These calculated values have been blurred a little, so none is exact.

Checked the approximate hybrid DFT (HSE06) segregation energy from bulk Si0.5Ge0.5 for Na in an interfacial interstitial site of the Si0.5Ge0.5/Si(001) heterostructure (1.69×10¹⁴ atoms/cm²) (remark: the alloy is an ordered stand-in) and got 0.04 eV.
With the approximate DFT (r2SCAN) functional, the energy difference, bulk interstitial in Si0.75Ge0.25 minus principal interface site for N in place of Ge or Si at the interface of Si on Si0.75Ge0.25(001) (1.66×10¹⁴ per cm²) (remark: another sort of site lies lower; the alloy is an ordered stand-in; a nearly equal site gives another shift) works out to -0.3 eV.
Density functional theory with approximate DFT (r2SCAN) puts the E_rel (lowest found at r = 3.49 Å, q = -1, zero at the nearest pair) for the F–Mg complex (F(O)–Mg(Ti)) in rutile TiO2 (remark: sensitive to the host's soft mode) at 0.42 eV.
The approximate hybrid DFT (HSE06) prediction for the binding energy of the complex (positive = bound) for n-type limit, EF = Ec of the Mg–Na complex (Mg(Ti)–Na(Sr)) in antiferrodistortive SrTiO3 (remark: sensitive to the host's soft mode; the perfect host can distort, which the reference lacks) is about -0.2 eV.
In the approximate hybrid DFT (HSE06) description of Cl in an interfacial interstitial site of the Si0.75Ge0.25/Si(001) heterostructure (1.69×10¹⁴ atoms/cm²) (remark: the alloy is an ordered stand-in), the segregation energy from bulk Si0.75Ge0.25 is 0.00 eV.
The approximate DFT (r2SCAN) prediction for the free energy of grain boundary segregation of lanthanum in cobalt at 650 K is -2.6 eV.
Q: What is the approximate PBE0 (-2/-1) defect level above the top of the valence band for the Mg–Nb complex (Mg(Hf)–Nb(Hf)) in monoclinic HfO2? A: 4.99 eV.
Property: (+1/+2) defect level above the top of the valence band; system: La on Ca's site next to a vacancy of F in CaF2 (Fm-3m) (remark: La_Ca–v_F(+2) is lower with its parts further apart); approximate PBE0 value: 7.3 eV.
In the case of As on N's site next to a vacancy of N in wurtzite GaN (P63mc), the (+1/+3) defect level above the top of the valence band from approximate DFT (r2SCAN) is 0.3 eV.
We consider the In0.5Al0.5As/In0.5Ga0.5As(001) interface, for which the approximate hybrid DFT (HSE06) valence band discontinuity ΔEv (positive if higher in In0.5Al0.5As) is -0.3 eV.
Density functional theory with approximate DFT (r2SCAN) puts the single-vacancy formation energy for In migration by the vacancy mechanism in Ni (Fm-3m, fcc, on Ni's site, paired with a vacancy of Ni) at about 1.53 eV.
Using approximate DFT (r2SCAN), we find that the E_rel (lowest found at r = 5.68 Å, q = 0, zero at the nearest pair) for the B–P complex (B(Ge)–P(Ge)) in diamond-cubic Ge (Fd-3m) is -0.27 eV.
For the conduction band discontinuity ΔEc (positive if higher in the top layer) of monolayer HfS2 stacked on monolayer MoO3 (remark: unreliable, as it has next to no gap), approximate r2SCAN+rVV10 with HSE06 band edges yields 1.44 eV.
Evaluating the conduction band discontinuity ΔEc (positive if higher in the second layer) for β-Ga0.5Al1.5O3/β-Ga1.5Al0.5O3, coherently strained to (010)-oriented β-Al1.5Ga0.5O3 with approximate dielectric-dependent hybrid + SOC gives -0.97 eV.
Result for the W–H complex (W(Hf)–H(i)) in m-HfO2, approximate PBE0 level, (+2/+3) defect level above the top of the valence band: 2.8 eV.
The approximate DFT (r2SCAN) prediction for the energy change on moving the impurity from bulk silicon to the interface of the Si0.75Ge0.25/Si(110) heterojunction with Te on an interfacial Ge or Si site (0.6×10¹⁴ atoms/cm²) (remark: the alloy is an ordered stand-in) is about -0.09 eV.
